Learned estimates of DFT results for possibly hypothetical materials

| Crystal | Symmetry | Theory | V_d |
|---|---|---|---|
| RaMnCl₄ | Cmc2₁, orthorhombic | ML-r2SCAN+U shifted to the HSE06 gap | 42.6 |